However they are worded, all statements below give machine-learned estimates of the named method's results, not calculations or measurements. Some random noise has been added.

If surrogate r²SCAN is used for Mn at an interstitial site where ZrC meets Si (110) (remark: an idealized interface), the resulting interfacial segregation energy (energy at the preferred interface site, taking the semiconductor interior as zero) is -1.5 eV.
For the H–Mo complex (H_i–Mo_i) in α-Ge, surrogate HSE gives the binding energy of the complex (neutral pair from neutral constituents, positive means attraction) as about 1.9 eV.
Applied to the complex formed when the Cu interstitial joins the vacancy-centred Zn3V cluster in elemental silicon (Si), surrogate HSE gives the capture energy (drop in energy on adding one neutral interstitial to the neutral cluster) as 2.55 eV.
Here the binding energy (positive if they attract) (between neutral defects) for S on Ge's site next to interstitial Zn in zinc-blende SiGe (F-43m, an ordered alloy) is given by surrogate HSE as 1.89 eV.
This section concerns an extra Na atom between lattice sites at the Hf₅Ge₃/Si (110) interface (remark: an idealized interface), whose interfacial dopant segregation energy in surrogate r²SCAN is about -2.5 eV.
Checked the surrogate HSE pairing energy for neutral pair from neutral constituents (positive means attraction) for a pair made of a boron self-interstitial and substitutional silicon on the boron site in c-BN and got 0.8 eV.
In surrogate HSE, the binding energy (positive if they attract) (between neutral defects) associated with the complex formed by In substituting for Al and W substituting for Al in B3 AlAs is about 0.6 eV.
The surrogate HSE prediction for the sequential binding energy (energy with which the preformed neutral cluster holds one further neutral interstitial) of the vanadium interstitial added to a vacancy whose nearest neighbours include two Be in diamond-cubic Ge (Fd3̄m) is 2.7 eV.
According to surrogate r²SCAN, the segregation energy (minimum dopant energy over interface sites minus its energy within the semiconductor) for an extra Ti atom between lattice sites in the interfacial region of Gd₅Si₃ (relaxed from COD 1533596)/Ge (111) (remark: an idealized interface) equals -3.4 eV.
Property: segregation energy (best interface site versus semiconductor bulk, negative values favour pile-up); system: the B_i defect at the plane of contact between Bi (arsenic type) and SiGe (100) (remark: an idealized interface); surrogate r²SCAN value: -2.1 eV.
The surrogate r²SCAN work of separation (relaxed separated slabs minus the joined interface, per unit area, with the impurity on its preferred side) for Cd (0001) deposited over S at an areal density of 13.1 nm^-2 on HfC (001) (rock salt type) (remark: not checked against measurements) is about 1.22 J m⁻².
The predicted pair binding energy (neutral defects, energy released on pairing) for In on Ge's site next to interstitial Cu in zinc-blende SiGe (F-43m, an ordered alloy), using surrogate HSE, is 1.3 eV.
The surrogate r2SCAN+rVV10 relaxed separation work for Zn (0001) in contact with Al-terminated Ti₂AlC (0001) (211 MAX type) across an interface containing 7.1e14 atoms/cm² of O (remark: this method has passed no lab check, and failed one on pairs that react) is 0.8 J m⁻².
Going by surrogate HSE, the binding energy (positive if they attract) (between neutral defects) for Ag on the Sr site adjacent to a vacancy on the Sr sublattice in tetragonal strontium titanium trioxide (I4/mcm) should be -0.1 eV.
The short answer is that the surrogate r²SCAN relaxed separation energy per unit area for Ni (111) on ZrO₂ (001) (baddeleyite structure) with H at 8.7 atoms per nm² between them (remark: not checked against measurements) is 0.51 J m⁻².
The surrogate HSE functional places the association energy for neutral pair from neutral constituents (> 0 is attractive) for the O–As complex (O_Si–As_Si) in zinc-blende SiGe (ordered alloy phase) at about 0.6 eV.
